* Fm-3m ZrN(100) on Fm-3m NaCl(100): ML-r2SCAN+rVV10 (remark: this method failed a lab check) work of separation 0.42 J/m²
* C2 Ni5Ge3(100) on Fm-3m SrS(100): ML-r2SCAN+rVV10 (remark: this method failed a lab check) work of separation 1.32 J/m²
* P21/c MoO2(010)/P-3m1 La2O2Se(01-11) junction: ML-r2SCAN+rVV10 (remark: this method failed a lab check) work of separation 0.84 J/m²
* P42/mnm IrO2(100)/P3121 Te(10-10) junction: ML-r2SCAN+rVV10 (remark: this method failed a lab check) work of separation 1.21 J/m²
* P63/mmc Lu(10-10) on Fm-3m ThN(100): ML-r2SCAN+rVV10 (remark: this method failed a lab check) work of separation 2.24 J/m²
* P-3m1 MgCl2(0001)/P-4m2 CdZnTe2(001) [zincblende (100)] junction: ML-r2SCAN+rVV10 (remark: this method failed a lab check) work of separation 0.18 J/m²
* Pm-3m SrMg(100) on R-3c LaAlO3(10-14), fit 2: ML-r2SCAN+rVV10 (remark: this method failed a lab check) work of separation 1.28 J/m²
* Fm-3m BaSe(100)/C2/c BiVO4(010) junction: ML-r2SCAN+rVV10 (remark: this method failed a lab check) work of separation 0.66 J/m²